Estimates, from a fitted model

# ML-estimated energy gap [electron volts]; ML-estimated Young's modulus [GPa]; ML-estimated static dielectric constant; ML-estimated bulk modulus [gigapascals]; ML-estimated thermal conductivity [W/(m K)]
CdCs2F4 is 6.4, 38.7, 9.2, 35.2, 1.24
Rb2CdSnTe4 is 1.3, 23.1, 10.3, 15.6, 0.57
KNi2PbF9 is 3.6, 61, 6.0, 45.6, 1.63
Cu1.9Ni0.1O is 2.4, 29.8, 7.6, 115, 3.93
InAg0.95Cs0.05W2O8 is 3.1, 99, 16.5, 108, 1.93
In32Ni6S21 is 0.9, 64, 23.9, 52, 5.7
SrMgGeSe4 is 2.4, 48.1, 10.3, 35.4, 1.04
Li2Te0.25S0.75O3 is 4.9, 65, 7.4, 45.7, 1.73
La3In0.5Al0.5Ge0.5S7 is 2.6, 72, 16.5, 61, 1.02
Rb6TiCd4Se6O21 is 4.1, 53, 10.0, 42.9, 0.93
Mg3Tl2Te4 (C2/c) is 1.9, 32.2, 20.9, 24.8, 0.76
Nb2Pt2O7 (Fd-3m) is 1.5, 216, 19.5, 219, 6.0
CaSc3O3F5 is 6.8, 152, 12.3, 118, 3.63
SbN3(GeO4)3 is 3.8, 39.6, 6.6, 25.5, 2.35
CuS0.9Tc0.1O4 is 2.6, 82, 8.0, 59, 2.81
BaHN0.92S0.08 is 2.2, 45.4, 16.4, 35.9, 1.52
Ga1.99Zr0.01O3 is 5.0, 222, 11.3, 186, 12.1
Na2As is 0.76, 36.3, 12.8, 27.6, 1.58
Li2CuSiS4 is 3.2, 59, 7.4, 58, 2.35
CdY2Te4 is 1.2, 43.0, 14.0, 45.2, 1.37
Bi0.92Y0.08FeO3 is 2.3, 118, 44.8, 114, 2.91
SrH7C2VO8 is 3.3, 47.4, 6.4, 40.9, 1.63
K2Ru2Cd3O8 is 1.1, 93, 14.5, 94, 2.87
Gd3Ag3Bi4Se12 is 0.80, 51, 36.8, 49.6, 0.53